compound	space group	method	mean electron effective mass [electron masses]
K2TiF8	C2/m	ML-r²SCAN	22
RbLiFe₂S₄	C2	ML-r²SCAN+rVV10	5
SrCoS₂	P2₁/m	ML-r²SCAN	4
Sr₁₆As₁₂O₃₉	P1	ML-r²SCAN+U	3
ZnBeSe2	R3m	ML-r²SCAN+rVV10	0.27
LiPdGeO₄	Imma	ML-r²SCAN	1.0
AgC₂N₃	Pnma	ML-r²SCAN	1.1
BaSrCaWO6	Cm	ML-r²SCAN+rVV10	1.1
K₉Co₇O₁₆	C2	ML-r²SCAN+U	24
Rb₂ZnO₂	Ibam	ML-r²SCAN	0.4
Li₂Y₃Sc₂Ga₃I₂₀	P3m1	ML-r²SCAN+rVV10	2.4
CsKPb₂As₂	P3m1	ML-r²SCAN+rVV10	0.3